formula & method & remark & Young's modulus [GPa] \\
\hline
amorphous C51Si45P4 oxide & ML-r2SCAN+rVV10 & a learned potential made the glass & 45 \\
melt-quenched amorphous La-Al-O-N (cation ratio La:Al = 58:42, N/(N+O) = 0.44) & ML-r2SCAN+rVV10 & a learned potential made the glass & 93 \\
amorphous Sn67In25Zn8 oxide & ML-r2SCAN+rVV10 & a learned potential made the glass & 122 \\
melt-quenched amorphous magnesium zirconium silicon oxide (Zr/(Mg+Zr+Si) = 0.11, Si/(Mg+Zr+Si) = 0.06) & ML-r2SCAN+rVV10 & a learned potential made the glass & 127 \\
amorphous Ti71Nb14Sr10Zr5 oxide & ML-r2SCAN+rVV10 & a learned potential made the glass & 107 \\
melt-quenched amorphous Al-La-Hf-Y-O-N (cation ratio Al:La:Hf:Y = 38:27:26:9, N/(N+O) = 0.87) & ML-r2SCAN+rVV10 & a learned potential made the glass & 126 \\
a-Zr–Ni–Ta–W (56 at.% Zr, 22 at.% Ni, 13 at.% Ta and 9 at.% W) & ML-DFT-r2SCAN & a learned potential made the glass; the modulus is about 15% above a fully relaxed glass's & 82 \\
melt-quenched amorphous Si$_{0.221}$B$_{0.147}$C$_{0.632}$:H (32 at.% H, density 2.591 g/cm³) & ML-r2SCAN+rVV10 & a learned potential made the glass & 273 \\
melt-quenched amorphous Ti–Si–Te (12 at.% Ti, 37 at.% Si and 51 at.% Te) & ML-r2SCAN+rVV10 & a learned potential made the glass & 28 \\
melt-quenched amorphous boron hafnium oxide (Hf/(B+Hf) = 0.12) & ML-r2SCAN+rVV10 & a learned potential made the glass & 43 \\
melt-quenched amorphous Bi–Se–S (31 at.% Bi, 29 at.% Se and 40 at.% S) & ML-r2SCAN+rVV10 & a learned potential made the glass & 21 \\
a-Fe–Co–Nb (80 at.% Fe, 13 at.% Co and 7 at.% Nb) & ML-DFT-r2SCAN & a learned potential made the glass; the modulus is about 15% above a fully relaxed glass's & 150 \\
melt-quenched amorphous Si-Zr-Y-P-O-N (cation ratio Si:Zr:Y:P = 38:32:24:6, N/(N+O) = 0.5) & ML-r2SCAN+rVV10 & a learned potential made the glass & 133 \\
melt-quenched amorphous Ta-Si-Lu-O-N (cation ratio Ta:Si:Lu = 57:27:16, N/(N+O) = 0.5) & ML-r2SCAN+rVV10 & a learned potential made the glass & 135 \\
amorphous Sb52Sn31Hf17 oxide & ML-r2SCAN+rVV10 & a learned potential made the glass & 108 \\
amorphous Sn70La30 oxide & ML-r2SCAN+rVV10 & a learned potential made the glass & 105 \\
melt-quenched amorphous hafnium tantalum aluminum oxide (Ta/(Hf+Ta+Al) = 0.07, Al/(Hf+Ta+Al) = 0.03) & ML-r2SCAN+rVV10 & a learned potential made the glass & 149 \\
melt-quenched amorphous SiYBO$_x$ (Si:Y:B = 73:23:4) & ML-r2SCAN+rVV10 & a learned potential made the glass & 71 \\
melt-quenched amorphous Si$_{0.557}$C$_{0.243}$N$_{0.2}$:H (30 at.% H, density 2.513 g/cm³) & ML-r2SCAN+rVV10 & a learned potential made the glass & 172 \\
melt-quenched amorphous Fe–B–N (39 at.% Fe, 34 at.% B and 27 at.% N) & ML-DFT-r2SCAN & a learned potential made the glass; the modulus is about 15% above a fully relaxed glass's & 187 \\
melt-quenched amorphous gallium tin oxide (Sn/(Ga+Sn) = 0.14) & ML-r2SCAN+rVV10 & a learned potential made the glass & 124 \\
melt-quenched amorphous Hf–C–H (59 at.% Hf, 9 at.% C and 32 at.% H, density 1.908 g/cm³) & ML-r2SCAN+rVV10 & a learned potential made the glass & 112 \\
melt-quenched amorphous germanium magnesium oxide (Mg/(Ge+Mg) = 0.09) & ML-r2SCAN+rVV10 & a learned potential made the glass & 50 \\
melt-quenched amorphous Sr–C–N (81 at.% Sr, 10 at.% C and 9 at.% N, density 2.498 g/cm³) & ML-r2SCAN+rVV10 & a learned potential made the glass & 32 \\
melt-quenched amorphous HfZrScSiO$_x$ (Hf:Zr:Sc:Si = 60:16:14:10) & ML-r2SCAN+rVV10 & a learned potential made the glass & 138 \\
melt-quenched amorphous AlTaO$_x$ (Al:Ta = 65:35) & ML-r2SCAN+rVV10 & a learned potential made the glass & 127 \\
melt-quenched amorphous Si-Al-O-N (cation ratio Si:Al = 67:33, N/(N+O) = 0.65) & ML-r2SCAN+rVV10 & a learned potential made the glass & 200 \\
melt-quenched amorphous SiKBO$_x$ (Si:K:B = 60:34:6) & ML-r2SCAN+rVV10 & a learned potential made the glass & 35 \\
melt-quenched amorphous Ag–Ge–Te–Se (31 at.% Ag, 16 at.% Ge, 28 at.% Te and 25 at.% Se) & ML-r2SCAN+rVV10 & a learned potential made the glass & 32 \\
melt-quenched amorphous SiAlBO$_x$ (Si:Al:B = 65:20:15) & ML-r2SCAN+rVV10 & a learned potential made the glass & 64 \\
melt-quenched amorphous TaBaSiO$_x$ (Ta:Ba:Si = 55:23:22) & ML-r2SCAN+rVV10 & a learned potential made the glass & 67 \\
melt-quenched amorphous Ti–Ag–Te–Se (20 at.% Ti, 12 at.% Ag, 45 at.% Te and 23 at.% Se) & ML-r2SCAN+rVV10 & a learned potential made the glass & 31 \\